| Compound | Space group | System | Theory | Remark | Result |
|---|---|---|---|---|---|
| amorphous Al oxynitride with 32% N | - | - | ML-r2SCAN meta-GGA | a learned potential made the glass | DC dielectric constant 9.1 |
| KBrO2 | Cmcm | - | ML-HSE06 hybrid DFT | - | predicted VBM–CBM gap 3.30 eV |
| amorphous 39ZrO2·37TiO2·24HfO2 | - | - | ML-r2SCAN+rVV10 | a learned potential made the glass | ΔE_form -3.55 eV per atom |
| a-In41Ge8Si16Te35 | - | - | ML-r2SCAN with HSE06's shift | a learned potential made the glass; this method failed a lab check | predicted Tauc gap 0.43 eV |
| Ba3ScN3 | No. 12 | (11-1) facet, from the bulk band edges | ML-r2SCAN meta-GGA | - | ionisation energy 1.80 eV |
| platinum diselenide (0001)/calcium selenide (100) | - | - | ML-r2SCAN+rVV10 | this method failed a lab check | work of separation per unit area 0.38 J/m² |
| β-(AlxGa1−x)2O3 (x = 0.25)/β-(AlxGa1−x)2O3 (x = 0.625) heterostructure, pseudomorphic on β-Al1.5In0.5O3(001) | - | - | an ML model of a dielectric-dependent hybrid + spin-orbit coupling | this method failed a lab check | conduction band offset ΔEc (positive if lower in β-Al0.5Ga1.5O3) 0.72 eV |
| SiNi3 | Pm-3m | - | ML-r2SCAN meta-GGA | - | bulk elastic modulus 239 GPa |
| TlPuF4 | No. 123 | - | ML-r2SCAN+U | - | formation energy from the elements -3.43 eV per atom |
| ZnS1−xTex (x = 0.0625)/aluminum phosphide heterostructure, pseudomorphic on GaAs0.375P0.625(110) | - | - | ML-HSE06 + spin-orbit coupling | this method failed a lab check | valence band offset ΔEv (positive if lower in AlP) -0.27 eV |
| TaMoN/AlGaN2 (000-1) stack | - | - | ML-r2SCAN meta-GGA | - | interfacial energy -0.47 J/m² |
| Sr2TeF2 | I4/mmm | - | ML-r2SCAN and r2SCAN+rVV10 | - | ε(0) 10.9 |